ML estimates (not calculations):

ML-r2SCAN+rVV10 gives amorphous B62P24Al14 oxide (remark: a learned potential made the glass) an E of 41.7 GPa.
ML-r2SCAN+rVV10 gives non-crystalline SiO2-TiO2-P2O5-ZrO2 (molar ratio 62.9:28.9:3.1:5.2) (remark: a learned potential made the glass) an E of 65 GPa.
ML-r2SCAN+rVV10 predicts that non-crystalline SiO2-La2O3-Al2O3 (molar ratio 83.7:13.4:2.9) (remark: a learned potential made the glass) has an E of 68 GPa.
ML-r2SCAN gives amorphous Co65P27B8 (remark: a learned potential made the glass; the modulus is about 15% above a fully relaxed glass's) an E of 176 GPa.